Machine-learning estimates (not calculations):

ML-r2SCAN+rVV10 gives C₁₅H₈ClFO₂ in P-1 a m_e* of 6.3 m₀. ML-r2SCAN predicts that Mg₂Sn₅Ge₃Te₆O₃₀ in P2/m has a m_e* of 0.96 m₀. ML-r2SCAN gives MgBaIn₄O₈ in R3m a m_e* of 0.266 m₀. ML-r2SCAN, over all directions gives Ca₄Ge₁₇C₁₅N₅ in Immm a m_e* of 0.73 m₀. ML-r2SCAN+rVV10 gives K₃As₂Br₆Cl₃ in P-3m1 a m_e* of 0.40 m₀. ML-r2SCAN+rVV10 predicts that RbAg₂BrCl₂ in P2₁/m has a m_e* of 0.44 m₀. ML-r2SCAN predicts that YIn₄N₅ in P6₃mc has a m_e* of 0.116 m₀. ML-r2SCAN gives Sr₃SO₆ in R-3 a m_e* of 0.56 m₀. ML-r2SCAN gives InHfRuO6 in P42nm a m_e* of 2.69 m₀. ML-r2SCAN gives Na₆PoO₆ in R-3 a m_e* of 0.51 m₀. ML-r2SCAN+rVV10 gives RbK₃ZnSb₂ in P6₃/mmc a m_e* of 0.252 m₀. ML-r2SCAN+U gives K12Ta9Cu2Sb3O38 in Im-3m a m_e* of 1.61 m₀. ML-r2SCAN predicts that AgAlTeS in I2₁2₁2₁ has a m_e* of 0.211 m₀. ML-r2SCAN+rVV10 gives CuBrCl in P2₁/c a m_e* of 5.6 m₀. ML-r2SCAN+U gives TiVO₃ in R-3 a m_e* of 5.4 m₀. ML-r2SCAN+rVV10 predicts that C₁₆H₁₄BrNS₂ in P2₁ has a m_e* of 6.3 m₀.